A fitted model's guesses for real and hypothetical materials (not first-principles results):

| crystal | space group | theory | average electron effective mass [m_e] |
|---|---|---|---|
| CsRbTiCu<sub>3</sub>Cl<sub>11</sub> | #1 | ML-r2SCAN+U+rVV10 | 8 |
| LiScSi<sub>2</sub>O<sub>6</sub> | #14 | ML-r2SCAN | 9 |
| Ag<sub>3</sub>Pd<sub>2</sub>F<sub>7</sub> | #139 | ML-r2SCAN | 1.2 |
| EuGaWO<sub>6</sub> | #149 | ML-r2SCAN | 8 |
| K3AgTa2O8 | C2/c | ML-r2SCAN | 6 |
| Mg<sub>3</sub>Te<sub>2</sub>S | #156 | ML-r2SCAN+rVV10 | 0.27 |
| TlAsO<sub>2</sub>(SeO<sub>3</sub>) | #4 | ML-r2SCAN | 1.2 |
| Y<sub>3</sub>Ga<sub>5</sub>ZrO<sub>14</sub> | #150 | ML-r2SCAN | 0.4 |
| CsLi<sub>6</sub>CuO<sub>6</sub> | #166 | ML-r2SCAN | 4 |
| Cs<sub>2</sub>Rb<sub>2</sub>P<sub>2</sub>O<sub>7</sub> | #81 | ML-r2SCAN | 0.5 |
| AgSnCl<sub>6</sub> | #12 | ML-r2SCAN+rVV10 | 9 |
| Na4NiP2S8 | P-1 | ML-r2SCAN+rVV10 | 4 |